Rough figures, taken from calculations and perturbed at random.

The predicted binding energy (positive if they attract) (Ga_Zr(0) + Hf_Zr(0) → Ga_Zr–Hf_Zr(0)) for a gallium–hafnium defect pair (GaZr–HfZr) in m-ZrO₂, using approximate HSE06, is 0.25 eV.
If you need the binding energy (positive if they attract) (Hf_Al(+1) + N_i(-3) → Hf_Al–N_i(-2)) for a hafnium–nitrogen defect pair (Hf_Al–Nᵢ) in wurtzite AlN, approximate r2SCAN gives 3.26 eV.
For an aluminum–oxygen defect pair (AlSi–ON) in sinoite (Si₂N₂O), the binding energy (positive if they attract) (Al_Si(-1) + O_N(+1) → Al_Si–O_N(0)) at the approximate r2SCAN level of theory is about 1.35 eV.
We consider an aluminum–arsenic defect pair (AlSi–AsSi) in α-quartz SiO₂ (P3₂21), for which the approximate HSE06 binding energy (positive if they attract) (Fermi level at mid-gap) is about 1.32 eV.
For a silver–hydrogen defect pair (Ag_Zn–Hᵢ) in zincblende ZnS, approximate HSE06 gives the binding energy (positive if they attract) (Ag_Zn(-1) + H_i(-1) → Ag_Zn–H_i(-2)) as -0.68 eV.
Within approximate HSE06, the binding energy (positive if they attract) (Si_Hf(+1) + Y_Hf(0) → Si_Hf–Y_Hf(+1)) for a silicon–yttrium defect pair (SiHf–YHf) in ferroelectric orthorhombic HfO₂ (remark: the host may rearrange around Si_Hf–Y_Hf(+1)) comes to 0.49 eV.
Here the binding energy (positive if they attract) (Fermi level at the conduction band's bottom) for O on C's site next to a vacancy of Si in 4H-SiC (P63mc) (remark: v_Si(-4) may not be converged; v_Si can rearrange into a lower defect) is given by approximate HSE06 as 4.58 eV.
Approximate r2SCAN binding energy (positive if they attract) (v_Ge(-2) + H_i(+1) → v_Ge–H_i(-1)) for a vacancy–hydrogen defect pair (V_Ge–Hᵢ) in α-quartz GeO₂ (P3₁21) (remark: v_Ge–H_i can rearrange into a lower defect; v_Ge can rearrange into a lower defect): 3.1 eV.
Checked the approximate r2SCAN binding energy (positive if they attract) (C_O(+2) + Si_Hf(0) → C_O–Si_Hf(+2)) for a carbon–silicon defect pair (CO–SiHf) in orthorhombic HfO₂ (Pca2₁) and got 2.7 eV.
For Mg on C's site next to interstitial H in C (Fd-3m), the approximate r2SCAN binding energy (positive if they attract) (Mg_C(0) + H_i(0) → Mg_C–H_i(0)) is about 3.0 eV.
In approximate HSE06, the binding energy (positive if they attract) (Fermi level at the conduction band's bottom) associated with S on O's site next to interstitial F in α-quartz SiO2 (P3221) (remark: F_i can rearrange into a lower defect) is about 0.20 eV.
Within approximate PBE0, the binding energy (positive if they attract) (Sn_Si(0) + H_i(0) → Sn_Si–H_i(0)) for Sn on Si's site next to interstitial H in α-quartz SiO2 (P3221) comes to 1.89 eV.
This section concerns a fluorine–zirconium defect pair (FO–ZrAl) in alpha-Al₂O₃ (R3̄c), whose binding energy (positive if they attract) (F_O(+1) + Zr_Al(-1) → F_O–Zr_Al(0)) in approximate HSE06 is about 0.65 eV.
For a system consisting of an yttrium–hydrogen defect pair (Y_Ca–Hᵢ) in alpha-CaF₂ (remark: the host may rearrange around Y_Ca–H_i(-2); the host may rearrange around Y_Ca(-1)), the approximate HSE06 binding energy (positive if they attract) (Fermi level at the conduction band's bottom) is about -0.42 eV.
Applied to a boron–silicon defect pair (BSi–SiHf) in tetragonal HfSiO₄ (I4₁/amd), approximate HSE06 gives the binding energy (positive if they attract) (Fermi level at mid-gap) as 1.22 eV.
Density functional theory with approximate HSE06 puts the binding energy (positive if they attract) (N_O(-1) + v_O(-2) → N_O–v_O(-3)) for a nitrogen–vacancy defect pair (NO–VO) in monoclinic ZrHfO₄ (Pc, chemically ordered alloy) (remark: a level of N_O–v_O may be missing) at -0.4 eV.
